Approximate values: calculated results with some random noise added.

This section concerns Ga on Zr's site next to Ge on Zr's site in monoclinic ZrO2 (P21/c), whose binding energy (positive if they attract) (between neutral defects) in approximate HSE06 is -0.1 eV.
When zinc incorporated on the aluminum sublattice next to carbon incorporated on the nitrogen sublattice in 2H-aluminum nitride is treated with approximate HSE06, the binding energy (positive if they attract) (between neutral defects) is 1.4 eV.
Based on approximate HSE06, the binding energy (positive if they attract) (between neutral defects) for P on Ge's site next to a vacancy of Ge in alpha-quartz GeO2 (P3121) (remark: the host may rearrange around P_Ge–v_Ge(0); P_Ge–v_Ge can rearrange into a lower defect; v_Ge can rearrange into a lower defect) is estimated at 4.2 eV.
Using approximate HSE06, we find that the binding energy (positive if they attract) (between neutral defects) for zinc incorporated on the gallium sublattice next to sulfur incorporated on the oxygen sublattice in beta-gallium oxide (C2/m) is 0.8 eV.
For the binding energy (positive if they attract) (between neutral defects) of N on P's site next to Zn on In's site in zinc-blende InP (F-43m), approximate HSE06 yields -0.20 eV.
This section concerns magnesium incorporated on the silicon sublattice next to carbon incorporated on the nitrogen sublattice in beta-silicon nitride (P6₃/m) (remark: C_N–Mg_Si can rearrange into a lower defect), whose binding energy (positive if they attract) (between neutral defects) in approximate HSE06 is about 1.8 eV.
The approximate HSE06 data give the binding energy (positive if they attract) (between neutral defects) for indium incorporated on the hafnium sublattice next to calcium incorporated on the hafnium sublattice in monoclinic hafnium oxide (remark: the host may rearrange around Ca_Hf–In_Hf(0); the host may rearrange around Ca_Hf(0)) as 0.8 eV.
For phosphorus incorporated on the silicon sublattice next to chlorine incorporated on the carbon sublattice in 4H-silicon carbide, we find the approximate HSE06 binding energy (positive if they attract) (between neutral defects) to be about 1.7 eV.
Here the binding energy (positive if they attract) (between neutral defects) for C on Ge's site next to a vacancy of Ge in diamond-cubic Ge (Fd-3m) is given by approximate HSE06 as -0.1 eV.
Checked the approximate HSE06 binding energy (positive if they attract) (between neutral defects) for Mg on Si's site next to S on O's site in alpha-quartz SiO2 (P3221) (remark: the host may rearrange around Mg_Si(0)) and got about 3.9 eV.
Modelling a vacant oxygen site next to lanthanum incorporated on the zirconium sublattice in monoclinic HZO (Pc, modeled as an ordered alloy) with approximate HSE06, one finds that the binding energy (positive if they attract) (between neutral defects) is 3.58 eV.
Approximate HSE06 predicts the binding energy (positive if they attract) (between neutral defects) for a vacant hafnium site next to fluorine incorporated on the oxygen sublattice in ferroelectric orthorhombic hafnium oxide (remark: the host may rearrange around F_O–v_Hf(0); F_O–v_Hf can rearrange into a lower defect; v_Hf(0) can rearrange into a lower defect; the host may rearrange around v_Hf(0); v_Hf can rearrange into a lower defect) to be 4.79 eV.
